According to ML-r²SCAN, the (111) surface of BaCa(O2)2 in P4/mbm has an ionization potential of 3.70 eV.
According to ML-r²SCAN, the (10-1) surface of monoclinic Y2Si2O7 (YPS) in #14 has an ionization potential of 6.90 eV.
According to ML-r²SCAN, the (14-50) surface of rhombohedral potassium rubidium tantalum oxide K2RbTaO4 in #148 has an ionization potential of 4.32 eV.
According to ML-r²SCAN, the (130) surface of orthorhombic strontium lutetium lithium sulfide SrLuLiS3 in #63 has an ionization potential of 4.92 eV.
According to ML-r²SCAN, the (11-1) surface of triclinic radium tin oxide RaSnO3 in #2 has an ionization potential of 4.93 eV.
At the ML-r²SCAN+D4 level, the (213) surface of tetragonal ordered Hg0.2Cd0.8S in #119 shows an ionization potential of 6.13 eV.
According to ML-r²SCAN+rVV10, the (10-2) surface of monoclinic C12H16Cl2N4Ni in #14 has an ionization potential of 5.24 eV.
According to ML-r²SCAN+rVV10, the (11-1) surface of C12H10O2PbS2 in P21/c has an ionization potential of 5.04 eV.